These calculated values have been blurred a little, so none is exact.

Using approximate r2SCAN+rVV10 with HSE06 band edges, we find that the conduction band discontinuity ΔE<sub>c</sub> (positive if higher in the film) for Pnnm RuSb2(010) on I41/a CaZnF4(101) is -2.72 eV.
Property: diffusion activation energy Q; system: Mo-vacancy-assisted migration of Mo-site Ti in bcc Mo; approximate r2SCAN value: about 4.21 eV.
For the W<sub>sep</sub> (unrelaxed) for crystalline PdRe on amorphous ZrO2 (remark: a learned potential made the glass), the approximate r2SCAN value is about 2.26 J/m^2.
[approximate HSE06] The pairing energy for Si<sub>Zr</sub><sup>+1</sup> + F<sub>i</sub><sup>0</sup> -> (Si<sub>Zr</sub>-F<sub>i</sub>)<sup>+1</sup> (positive if bound) for a Si–F defect pair (Si<sub>Zr</sub>–F<sub>i</sub>) in monoclinic ZrO<sub>2</sub> (remark: Si_Zr–F_i(+1) can rearrange into a lower defect; Si_Zr–F_i can rearrange into a lower defect; the host may rearrange around Si_Zr–F_i(+1); the host may rearrange around F_i(0); F_i can rearrange into a lower defect) is about 0.64 eV.
Approximate r2SCAN puts the pairing energy for Fe<sub>Ga</sub><sup>+1</sup> + H<sub>i</sub><sup>+1</sup> -> (Fe<sub>Ga</sub>-H<sub>i</sub>)<sup>+2</sup> (positive if bound) for a Fe–H defect pair (Fe<sub>Ga</sub>–H<sub>i</sub>) in β-Ga<sub>2</sub>O<sub>3</sub> at about -0.2 eV.
System: a (10-15) GB in Ru with S occupying interstitial site 3 and C substituting for Ru at the expanded site; functional: approximate r2SCAN; segregation energy per point defect: -1.15 eV.
Entry for P21/m HfTe3(001) on P-3m1 HfS2(0001) (remark: this method failed a lab check: a barrier's change between two metals on one substrate): approximate r2SCAN+rVV10 with HSE06 band edges hole injection barrier = 1.4 eV.
Using approximate r2SCAN, we find that the energy change on moving the impurity from bulk silicon to the interface for Zn_Si at the GaP/Si(001) heterointerface (1.69×10¹⁴ per cm²) is -0.80 eV.
The entry for a N–Zn defect pair (NO–ZnAl) in α-Al<sub>2</sub>O<sub>3</sub> (R-3c) records the approximate HSE06 pairing energy for neutral defects (positive if bound) as 0.8 eV.
As for a C–N defect pair (CO–NO) in monoclinic Ga<sub>2</sub>O<sub>3</sub>, the (+3/+1) charge transition level above the VBM with approximate r2SCAN comes out at 1.4 eV.
Applied to the W<sub>0.25</sub>Mo<sub>0.75</sub>S<sub>2</sub>/MoTeSe vdW heterojunction (remark: this method failed a lab check: barrier for holes), approximate r2SCAN+rVV10 with HSE06 band edges gives the valence band discontinuity ΔE<sub>v</sub> (positive if higher in the bottom layer) as about 0.14 eV.
The metastable (0/-1) charge transition level above the VBM that approximate r2SCAN assigns to a vacancy–H defect pair (V<sub>O</sub>–H<sub>i</sub>) in Cu<sub>2</sub>O (Pn-3m) is 0.3 eV.
Estimated 3D migration energy barrier E<sub>m</sub> for H interstitial migration in zinc blende ZnSe (q = -1) (approximate HSE06): 1.20 eV.
For the Ru Σ7(0001) twist grain boundary with S substituted at the loose site, the approximate r2SCAN segregation energy per point defect is -1.70 eV.
For a CoGa(110)/AgAuF<sub>4</sub>(110) junction (remark: this method failed a lab check: work of separation), approximate r2SCAN+rVV10 gives the work of separation as 1.4 J/m^2.
